1. rhombohedral CsBSe₂ (space group R3̄c): ML-r²SCAN electron Fröhlich parameter αe 5.3
2. orthorhombic Mg₃Ga₇Ni₅Rh (space group Cmcm): ML-r²SCAN T_vis of a 10 nm film 29.2 %
3. hexagonal Er₂Te₇B₃ (space group P6/mmm): ML-r²SCAN ρλ 46.2 ×10⁻¹⁶ Ω m²
4. hexagonal ordered In₀.₅Ga₀.₅Te₀.₅Se₀.₅ (space group P6₃mc): ML-r²SCAN longitudinal sound velocity 2.91 km s⁻¹
5. tetragonal Y₃Te₂O₇Cl (space group P4₂/mnm): ML-r²SCAN with spin–orbit coupling spin-splitting parameter α of the conduction band 0.0000 eV Å
6. Sc6RhSn2 (space group P-62m): ML-r²SCAN interband imaginary permittivity ε″ at 0.75 eV 34.9
7. monoclinic C₅H₉NO₂PbMo (space group P2₁): ML-r²SCAN+rVV10 linear pressure coefficient of Eg -96 meV/GPa
8. orthorhombic Zr₂NbSnSe₇ (space group Pmm2): ML-r²SCAN+rVV10 maximum plasma energy ħω_p 2.31 eV